Estimated by a model fitted to DFT

We ran surrogate HSE06 on a pair made of an In-on-Ga substitution and H in an interstitial position in zinc-blende gallium phosphide and found that its binding energy of the complex for In<sub>Ga</sub><sup>0</sup> + H<sub>i</sub><sup>+1</sup> ⇌ (In<sub>Ga</sub>–H<sub>i</sub>)<sup>+1</sup> (positive = bound) is 0.09 eV.